Estimates, from a fitted model

compound | ML-estimated fundamental band gap [eV]
GeSnS4: 3.07
FeRbS3: 1.21
Na0.8MgSnP1.2: 0.91
Bi1.63Sb0.37Te1.7Se1.3: 0.21
Y6IrO12: 1.52
BaInO2: 2.38
Sn0.95Na0.05S: 1.22
K2Si2Hg3S8: 2.87
Cs7Ta3Cl21: 3.49
GaTe2N2O9: 3.50
HgOCl: 2.77
KEuGeTe4: 1.04
Cmc2_1 Sm3Ga0.98Fe0.02O6: 4.88
Dy0.9Ca0.1CdO3: 3.66
Pa-3 HfAs2O7: 5.13
As0.97N0.03: 0.70